Hf₇Ti₂NbGe₅B₈ [I4̄m2, No. 119]
functional: ML-r²SCAN
estimated band gap E_g: 0.00 eV

single-layer Sb₂Te₃ on a Pd (100) electrode
functional: ML-r2SCAN+rVV10
work of separation without relaxation: 2.36 J/m^2